Estimates for ideal, clean interfaces

Crystal	Theory	Interface separation energy [J/m2]
FeNi₃ (100)/RuO₂ (100) interface	ML-estimated r²SCAN+rVV10	3.31
CaPtF₆ (01-12)/MgAl₂C₂ (0001) interface	ML-estimated r²SCAN+rVV10	2